1. Gd4SiAg4RuO12 (C2/m, monoclinic): ML-r2SCAN distance to the next conduction band of its spin 0.17 eV
2. zinc indium nickel oxide (Zn5In4NiO16) (C2/m, monoclinic): ML-r2SCAN+U distance to the next conduction band of its spin 0.14 eV